Please note that all values here are machine-learned estimates of the indicated method's results, not actual calculations or measurements. Some random noise has been added.

Using ML-HSE06, we find that the pair binding energy (neutral charge states, negative if unbound) for Cd on the Ca sublattice and substitutional Li on the Ca site on neighbouring sites in CaF2 is 0.8 eV.
In ML-HSE06, the defect-defect binding energy associated with the first-neighbour pair formed by the Sc-on-N substitution and a single O vacancy in Si2N2O (Cmc21) (remark: all defects neutral) is about 2.9 eV.
If you need the neutral-state binding energy for the 1NN complex of Fe at a site normally held by Zn with one S atom in an interstitial position in ZnO (P63mc), ML-HSE06 gives 2.44 eV.
In the ML-HSE06 description of a single W atom replacing Ga directly beside a vacancy on the As sublattice in zinc-blende GaAs, the neutral-pair binding energy (positive when the pair is more stable than its separate neutral parts) is 0.8 eV.
For the pair binding strength (energy by which the neutral pair lies below its separate neutral constituents) for interstitial W and one Hf atom in an interstitial position on neighbouring sites in ZnS, the ML-HSE06 value is 1.89 eV.
The entry for Se substituting for Mo and the Se_Mo substitutional defect on neighbouring sites in monolayer MoTe2 (remark: all defects neutral) records the ML-HSE06 binding energy as about 0.9 eV.
ML-HSE06 puts the binding energy for the Pt interstitial immediately neighbouring one Sc atom in an interstitial position in monoclinic ZrO2 (remark: all defects neutral) at 0.35 eV.
The table lists the ML-HSE06 binding energy (drop in energy from two distant neutral defects to one neutral pair) for the defect formed when an empty S lattice site captures Fe at an interstitial site in bulk 2H-WS2 as 1.0 eV.
For a single Fe atom replacing Zr immediately neighbouring one N atom in an interstitial position in monoclinic ZrO2, ML-HSE06 gives the association energy (energy released on pairing, with all species neutral) as 2.3 eV.
Here the neutral binding energy (referenced to the two isolated neutral defects, positive if pairing is favoured) for the first-neighbour pair formed by an interstitial Ag atom and interstitial Pd in SnO2 (P42/mnm) is given by ML-HSE06 as 0.9 eV.
For the pair binding energy (energy of the isolated neutral defects minus that of the neutral pair) for a single Sc adatom adjacent to an extra Al atom on the monolayer in monolayer WS2, the ML-HSE06 value is 2.6 eV.
